1. LaHf2C3 in P-3m1, (01-12) surface: ML-r2SCAN work function 3.39 eV
2. (01-1)-oriented triclinic Ge5 Nb1 surface in P-1: ML-r2SCAN work function 4.55 eV